Estimates, from a fitted model

For each compound: ML-estimated room-temperature thermal conductivity [W/(m K)]; ML-estimated shear modulus [GPa]; ML-estimated Debye temperature [K]
Ag1 K3 Te2: 1.09 7.3 142
Rb2Li3Mn2Cl9: 0.97 9.7 222
Eu1 Ge1 Se3 (P6₃/mmc, no. 194): 1.05 16.9 191
As1 Ca3 P2: 2.36 31.6 361
Ti₀.₅Al₂.₅Se₄: 1.46 20.4 257
Ba3GaSb3: 0.86 18.3 182
CeSbS2O: 0.91 29.6 256
Eu1 Ni4 Te1: 9.6 42.6 256
MnN0.0194As0.9486: 8.0 37.3 288
As6 Cs4 Si3 Zn1: 0.97 12.0 169
Cr₁.₉₂Rh₀.₀₈O₃: 11.6 116 682
Er1 Na1 Te2: 1.74 20.0 191
Al2 O7 Si2: 9.7 88 805
Ca1 Cu1 Gd2 O5: 2.38 64 398
Ag1 Cs2 In3 Se6: 0.493 11.1 151
Mn1 Se3 Zr1: 1.57 23.7 220
P1 Pr1 Se4: 1.22 16.5 202
Gd₂.₉₆Pb₀.₀₄Fe₅O₁₂: 4.38 70 492
Mg₂Sn₀.₄₉Si₀.₅₁: 4.12 40.6 440
Si0.96In0.04: 23.9 50.0 536
Cd1 P1 Rb1 Se3: 0.62 10.6 157
Bi2 Ca1 Zn2 (P3̄m1, no. 164): 2.08 17.6 186
Fe1 Nb2 S6: 6.3 29.9 295
Li5YMoS2O13: 2.09 30.7 449
Hg4 Si1 Te4: 0.398 11.2 122
O6OsTaY (P-1): 3.73 69 409
La2 Mg1 Si2: 3.27 43.9 335
K3Yb2BW4O18: 2.27 41.0 337
Br2 Xe1: 1.06 4.61 102
Cu1.94Ag0.06HgGeS4: 1.39 27.7 265
Ca1 Na1 Sb1: 2.18 22.6 267
Cu3NbS3.52Se0.48: 2.85 26.4 288